| Crystal | Space group | System | Method | Remark | Result |
|---|---|---|---|---|---|
| Ge$_2$SnSe$_6$ | C2/c, #15 | - | ML-r2SCAN+rVV10 | - | isotope-pure κ$_{ph}$ at T = 300 K, averaged over directions (BTE, r2SCAN) 0.79 W m⁻¹ K⁻¹ |
| intermetallic Sr$_8$NiZn$_2$ | C2/m, #12 | (1 0 -1) surface | ML-r2SCAN | - | surface formation energy 0.40 J/m² |
| calcium beryllium phosphide (CaBe$_5$P$_4$) | R3m, #160 | - | ML-r2SCAN | - | estimated E$_g$ 0.52 eV |
| Ta2Ni on InP(001) | - | - | ML-r2SCAN with HSE06 band edges | this method failed a lab check | n-type SBH 0.42 eV |